ML estimates for possibly hypothetical materials (not first-principles results)

ML-r²SCAN+rVV10 run on NbTl4ReCl12 in Pbcn, no. 60 finished: G = 8.0 GPa
ML-HSE06 run on La2HgO4 in P-3m1, (10-14) surface, from the bulk band edges finished: ionization energy = 6.14 eV
ML-r²SCAN with HSE06 band edges run on CaAlSiO4F in C2/c, N on Al's site, in the growth that favours it most (remark: further charges may be stable) finished: defect formation energy E^f for a mid-gap Fermi level = 6.37 eV
ML-r2SCAN run on amorphous Si–Y–Sc–O (19.2 at.% Si, 10.8 at.% Y, 6.1 at.% Sc and 63.8 at.% O) (remark: a learned potential made the glass) finished: formation energy E_f = -3.31 eV/atom
ML-r2SCAN run on (302)-oriented CaGa2O4 surface in Pnma, no. 62 finished: specific surface energy = 1.30 J/m2
ML-r2SCAN run on (11-2)-oriented Al2WO5 surface in C2/m, no. 12 finished: ionization energy = 4.82 eV
ML-r2SCAN run on InRh2Br3Cl12 in I213, no. 199 finished: ε∞ (r2SCAN) = 4.67
ML-HSE06+SOC run on Zn0.4375Cd0.5625Se/In0.625Al0.375As0.25P0.75 on InP(001) (remark: this method failed a lab check) finished: Ev(Zn0.4375Cd0.5625Se) - Ev(In0.625Al0.375As0.25P0.75) = -0.40 eV
ML-r2SCAN run on LaCoAl4 in Pmma, no. 51 finished: average linear thermal expansion coefficient at 300 K = 10.4 ppm/°C
ML-r2SCAN run on Ni4GeP in Pnma, (100) surface finished: work function φ = 4.76 eV
ML-r²SCAN+rVV10 run on Sr2NAt in R-3m, no. 166 finished: r2SCAN-BTE orientationally averaged lattice thermal conductivity at 300 K in the isotopically pure limit = 2.88 W/(m·K)
ML-r²SCAN+rVV10 run on amorphous Ta–O–N (36 at.% Ta, 12.2 at.% O and 51.9 at.% N) (remark: a learned potential made the glass) finished: density = 9.64 g/cm3
ML-r²SCAN+U run on cubic Rb2KCrF6, T/K = 300 finished: κL (isotopically pure) = 1.20 W/(m·K)
ML-r²SCAN+rVV10 run on Ga (010)/CaZrO3 (001) (remark: this method failed a lab check) finished: interfacial work of separation = 1.06 J/m2
ML-RPBE run on (101)-oriented PrGaMg surface in Pnma, no. 62 finished: RPBE-calculated hydrogen adsorption energy ΔE_H* = -0.63 eV
ML-r²SCAN+rVV10 with HSE06 band edges run on K3Li3Sb2 in R-3m, no. 166, point defect Ge_{Sb} (remark: further charges may be stable) finished: acceptor ionization energy (0/-) = 0.94 eV
ML-r2SCAN run on amorphous Si–Al–O–N (27.7 at.% Si, 11.3 at.% Al, 37.8 at.% O and 23.1 at.% N) (remark: a learned potential made the glass) finished: predicted band gap (tail states included) = 3.67 eV
ML-r²SCAN+rVV10 with HSE06 band edges run on P63/mmc Ti(10-10) on C2/c Ba2ZnO3(001) (remark: this method failed a lab check) finished: ΦBn = 0.64 eV
ML-r2SCAN run on NiGa/SiGe (110) metal-semiconductor junction finished: interfacial energy γ = 0.73 J/m2
ML-r2SCAN run on Y2(HPO3)3 in C2, no. 5 finished: ε∞ = 2.76
ML-r²SCAN+rVV10 run on LaOCl (001)/GeAsSe (001) interface (remark: this method failed a lab check) finished: interfacial work of separation = 0.28 J/m2
ML-r²SCAN+rVV10 run on amorphous GeSbSe (atomic ratio Ge:Sb:Se = 14:40:46) (remark: a learned potential made the glass) finished: density = 5.25 g/cm3
ML-r²SCAN+rVV10 run on Au (111)/TaB (101) (remark: this method failed a lab check) finished: interfacial work of separation = 2.96 J/m2
ML-HSE06 run on Hg3MoTe2F6 in C2/m, (001) surface, from the bulk band edges finished: ionization energy = 5.94 eV
ML-r²SCAN+rVV10 run on Pa6CI15 in P622, no. 177 finished: electron effective mass m* = 12.2 mₑ
ML-r²SCAN+rVV10 run on amorphous SiTeSe (atomic ratio Si:Te:Se = 31:50:19) (remark: a learned potential made the glass) finished: Young's modulus = 14.8 GPa
ML-r²SCAN+rVV10 with HSE06 band edges run on Rh (111)/CaMoO4 (001) finished: ΦBn = 0.95 eV
ML-r2SCAN run on amorphous CoTaHf (atomic ratio Co:Ta:Hf = 89:6:5) (remark: a learned potential made the glass) finished: ΔEf = 0.05 eV/atom
ML-r2SCAN run on (0001)-oriented Sc3GaS surface in P-3m1, no. 164 finished: work function φ = 3.63 eV
ML-r²SCAN with HSE06 band edges run on TiZn3/AlN (0001) metal-semiconductor junction (remark: this method failed a lab check) finished: ΦBn = 2.63 eV
ML-r2SCAN run on amorphous As2Sn93Te5 (remark: a learned potential made the glass) finished: low-frequency dielectric constant = 26.5
ML-HSE06 run on K2Rb4Au12Se7S14 in P21/c, no. 14 finished: predicted bandgap = 2.04 eV